Output of a DFT surrogate for real and hypothetical materials.

Compound & Theory & Remark & n-type Schottky barrier [eV] \\
\hline
MnSi on AlN(0001) & ML-r2SCAN with HSE06 band edges & this method failed a lab check & 2.29 \\